Hg3In2Te6 (No. 5) by ML-r2SCAN and r2SCAN+rVV10 → static dielectric constant ε_0 17.6
Mg4Ca3O7 (No. 21) by ML-r2SCAN → estimated bandgap 4.74 eV
non-crystalline TiO2–Bi2O3–ZrO2 (55.1 mol% TiO2, 19.8 mol% Bi2O3, 25.1 mol% ZrO2) by ML-r2SCAN with HSE06's shift (remark: a learned potential made the glass; this method failed a lab check) → estimated Tauc band gap 3.74 eV
La2SO6 (C2/c) by ML-HSE06 (remark: without LO-TO splitting) → highest Γ-point phonon frequency 1109 1/cm
Zr6Co5Ir (No. 65), (111)-oriented surface by ML-r2SCAN → work function Φ 3.44 eV
β-ZrMo2O8(001) with a tetragonal Ga2AsP(112) [zincblende (110)] overlayer by ML-r2SCAN+rVV10 with HSE06 band edges → VBO (Ga2AsP relative to ZrMo2O8) 3.60 eV
LaSc2N3 (P-3m1) by ML-r2SCAN → static dielectric constant ε_0 91
Rb2SeI2Br4 (I4/m) by ML-r2SCAN+rVV10 → CBM effective mass 0.35 m₀
Cs3Zn(NO3)I4 (Pnma) by ML-r2SCAN → ε_∞ 2.85
NiHfUO6 (No. 60), (130)-oriented surface by ML-r2SCAN → valence band maximum below the vacuum level 6.31 eV
Zn0.375Cd0.625S/In0.125Al0.875As heterostructure, coherently strained to (110)-oriented Cd0.1875Mg0.8125S by ML-HSE06 + SOC (remark: this method failed a lab check) → VBO (Zn0.375Cd0.625S relative to In0.125Al0.875As) -1.20 eV
Ta in the Au matrix (T = 750 K) by ML-r2SCAN → ΔG_seg (bulk → GB) -0.15 eV
Pd3PtAs2 (No. 36) by ML-HSE06 → estimated bandgap 0.00 eV
amorphous Ge21In18S51Sb10 by ML-r2SCAN+rVV10 (remark: a learned potential made the glass) → material density 4.32 g/cm^3
BaAc4NiS4 (No. 59) by ML-r2SCAN → Drude plasma frequency 2.03 eV
Ac2AlGaPb2Br8 (No. 11) by ML-r2SCAN+rVV10 → ΔH_f -1.47 eV atom⁻¹
Li2Rh2O7 (No. 227), (111)-oriented surface by ML-RPBE → E_ads(Cl) from RPBE 0.10 eV
a-ZrO2–largely disordered ZrLa interface by ML-r2SCAN (remark: a learned potential made the glass; this method failed a lab check) → effective workfunction Φ_eff 3.53 eV
KGe3As3 (No. 62) by ML-r2SCAN+rVV10 → bulk modulus B 27.5 GPa
SrNd6O4(AsO4)4 (No. 2) by ML-HSE06 (remark: without LO-TO splitting) → highest Γ-point phonon frequency 891 1/cm
cubic YH2(111) on top of antifluorite K2Te(111) by ML-r2SCAN+rVV10 (remark: this method failed a lab check) → work of separation per unit area 0.22 J/m2
tetragonal CuGaSe2(110) with a cubic MgAl2O4(110) overlayer by ML-r2SCAN+rVV10 with HSE06 band edges → VBO (MgAl2O4 relative to CuGaSe2) -3.53 eV
K3CoRh2Se6 (No. 12), (100)-oriented surface by ML-r2SCAN+rVV10 → surface energy γ 0.59 J/m2
non-crystalline Hf0.54Y0.46O0.79N0.65 by ML-r2SCAN+rVV10 (remark: a learned potential made the glass) → material density 7.64 g/cm^3